## cubic Pr3RhN in Pm-3m, No. 221
ML-DFT (r2SCAN) results
bulk modulus B0: 89 GPa

## trigonal Ba3U2VO9 in P-3m1, No. 164
ML-r2SCAN+U results
bulk modulus B0: 132 GPa

## SrZn3(NH2)3F5 in P1
ML-DFT (r2SCAN) results
bulk modulus B0: 26.4 GPa

## Al4Si3Te11S in P-1
ML-DFT (r2SCAN) results
bulk modulus B0: 14.9 GPa